Machine-learning estimates, not calculations

- fluorite CaF2, interstitial Cu next to interstitial O: ML-HSE06 (remark: shallow levels aren't counted) ε(+1/0) − E_V 3.79 eV
- monoclinic ZrO2, germanium replacing a zirconium atom next to zirconium on the oxygen site: surrogate HSE06 (remark: shallow levels aren't counted) location of ε(+4/+2) above the valence band edge 2.77 eV